Estimated by a model fitted to DFT

{"formula": "polar orthorhombic ZrO₂(100) on a Sr₃GeO(010) substrate", "xc": "ML-r2SCAN+rVV10", "work of separation [J/m²]": 1.7}
{"formula": "ScPt(110) on a ZnSnP₂(110) substrate", "xc": "ML-r2SCAN+rVV10", "remark": "this method failed a lab check: work of separation", "work of separation [J/m²]": 2.07}
{"formula": "rhombohedral BaTiO₃(11-20) on a CdSiAs₂(110) substrate", "xc": "ML-r2SCAN+rVV10", "work of separation [J/m²]": 1.24}
{"formula": "IrSi(011) with an Y(0001) overlayer", "xc": "ML-r2SCAN+rVV10", "remark": "this method has passed no lab check, and failed one on pairs that react", "work of separation [J/m²]": 3.89}
{"formula": "P-6m2 TaN(10-10) on Pm-3m LaSn3(100)", "xc": "ML-r2SCAN+rVV10", "work of separation [J/m²]": 1.84}
{"formula": "CoAl(110) on BaO(110) (rock salt structure)", "xc": "ML-r2SCAN+rVV10", "remark": "this method failed a lab check: a work of adhesion's change between two substrates", "work of separation [J/m²]": 1.14}
{"formula": "Mo₂C(010) on a BaAu₂O₄(110) substrate", "xc": "ML-r2SCAN+rVV10", "remark": "this method failed a lab check: work of separation", "work of separation [J/m²]": 3.21}
{"formula": "La₂BiO₂(101) on an Y₃Ge₅(001) substrate", "xc": "ML-r2SCAN+rVV10", "work of separation [J/m²]": 1.38}
{"formula": "LuIr₂(100) on a BaAg₅(11-21) substrate", "xc": "ML-r2SCAN+rVV10", "work of separation [J/m²]": 2.64}
{"formula": "P4/mmm MnPt(101) on P-3m1 SnS2(0001)", "xc": "ML-r2SCAN+rVV10", "remark": "this method failed a lab check: work of separation", "work of separation [J/m²]": 1.44}
{"formula": "Co₂MnSi(110) on a CuInS₂(110) substrate", "xc": "ML-r2SCAN+rVV10", "remark": "this method failed a lab check: work of separation", "work of separation [J/m²]": 1.78}
{"formula": "Fm-3m Pt(111) on R32 Ni3S2(10-11)", "xc": "ML-r2SCAN+rVV10", "work of separation [J/m²]": 2.43}
{"formula": "LaCu₂(10-11) on a ScB₁₂(100) substrate", "xc": "ML-r2SCAN+rVV10", "work of separation [J/m²]": 3.07}
{"formula": "Ir(100) on a Ba₂Nb₅O₉(001) substrate", "xc": "ML-r2SCAN+rVV10", "work of separation [J/m²]": 2.51}
{"formula": "cubic La(100) on a Nb₄N₅(100) substrate", "xc": "ML-r2SCAN+rVV10", "work of separation [J/m²]": 3.3}
{"formula": "Ta₂AlC(0001) on a PrPt₂(111) substrate", "xc": "ML-r2SCAN+rVV10", "work of separation [J/m²]": 3.96}
{"formula": "cubic GeTe(110) on a KAuO₂(001) substrate", "xc": "ML-r2SCAN+rVV10", "work of separation [J/m²]": 0.28}
{"formula": "Na(100) on an YSe(100) substrate", "xc": "ML-r2SCAN+rVV10", "work of separation [J/m²]": 0.45}
{"formula": "TaSb₂(20-1) on a Pd₅B₂(100) substrate", "xc": "ML-r2SCAN+rVV10", "work of separation [J/m²]": 2.37}
{"formula": "Pa(110) on a Co₂FeAl(100) substrate", "xc": "ML-r2SCAN+rVV10", "work of separation [J/m²]": 5.44}
{"formula": "MgTiO₃(0001) on an AcCl₃(10-10) substrate", "xc": "ML-r2SCAN+rVV10", "work of separation [J/m²]": 0.45}
{"formula": "P6/mmm LaGa2(10-12) on Pm-3m TiRu(110)", "xc": "ML-r2SCAN+rVV10", "work of separation [J/m²]": 2.95}
{"formula": "Zr₂Si(001) on a Co₂FeGa(100) substrate", "xc": "ML-r2SCAN+rVV10", "work of separation [J/m²]": 4.6}
{"formula": "Zr₃Te(100) on a KF(100) substrate", "xc": "ML-r2SCAN+rVV10", "remark": "this method failed a lab check: work of separation", "work of separation [J/m²]": 0.63}